Estimated by a model fitted to DFT

bixbyite In2O3 in Ia-3, S on O's site next to interstitial Fe; surrogate HSE06; complex binding energy, S_O(0) + Fe_i(0) → S_O–Fe_i(0): 0.12 eV
β-Ga2O3, Fe on Ga's site next to interstitial Na; surrogate HSE06; stabilization energy of the pair in Fe_Ga(0) + Na_i(+1) → Fe_Ga–Na_i(+1): 0.05 eV
α-quartz SiO2, P_Si-Sr_Si complex; ML-estimated HSE06; pair binding energy at total charge -1: 2.58 eV
monoclinic HfO2 in P21/c, complex of La at a site normally held by Hf and an interstitial O atom at nearest-neighbour separation; ML-HSE06; binding energy associated with La_Hf(-1) + O_i(+1) → La_Hf–O_i(0): 0.92 eV
diamond cubic Si in Fd-3m, 1NN complex of an interstitial Ni atom with a single Ni interstitial; ML-HSE06; binding energy (positive if they attract) (Fermi level at the conduction band's bottom): 0.12 eV
rutile SnO2, Mg on the Sn sublattice and the V_Sn defect side by side; ML-estimated HSE06; binding energy (positive if they attract) (Mg_Sn(-1) + v_Sn(0) → Mg_Sn–v_Sn(-1)): 1.57 eV
HfZrO4 in Pc, nearest-neighbour configuration of Fe on the Zr sublattice and the Al_Zr substitutional defect, an ordered alloy; estimated HSE06; stabilization energy of the pair in Al_Zr(0) + Fe_Zr(0) → Al_Zr–Fe_Zr(0): 0.52 eV
SiGe, ordered as zinc blende (the real alloy is random), Ag_Ge substitution next to an extra, interstitial Co atom; estimated HSE06; binding energy (positive if they attract) (Ag_Ge(-1) + Co_i(+1) → Ag_Ge–Co_i(0)): 0.92 eV
orthorhombic Si2N2O, vacancy of O next to interstitial Cu; surrogate HSE06; binding energy (positive if they attract) (v_O(0) + Cu_i(+1) → v_O–Cu_i(+1)): 1.14 eV
wurtzite GaN, complex of Li on the Ga site and Sr in place of one Ga atom; estimated HSE06; association energy for Li_Ga(0) + Sr_Ga(+1) → Li_Ga–Sr_Ga(+1): 1.86 eV
alpha-quartz GeO2 in P3121, substitutional C on the O sublattice next to a Zr_Ge substitution; estimated HSE06; complex binding energy for total charge +2: 0.45 eV
wurtzite BeO, complex of a W_Be substitution and a F atom at an interstitial site; ML-estimated HSE06; binding energy (positive if they attract) (W_Be(+3) + F_i(0) → W_Be–F_i(+3)): 0.37 eV
alpha-SnO in P4/nmm, substitutional Ti on the Sn site next to one Ga atom in place of a host Sn atom; ML-estimated HSE06; binding energy evaluated at the conduction band's bottom: -0.01 eV
α-Al2O3, Na on Al's site next to interstitial Cu; ML-HSE06; equilibrium binding energy at the conduction band's bottom: -0.03 eV
2H-MoS2, chlorine replacing a sulfur atom next to iron in place of one molybdenum atom; ML-predicted HSE06; binding energy associated with Cl_S(+1) + Fe_Mo(0) → Cl_S–Fe_Mo(+1): 0.11 eV
zinc-blende InP, O on P's site next to a vacancy of P; ML-estimated HSE06; fixed-charge binding energy (q = +2): 0.16 eV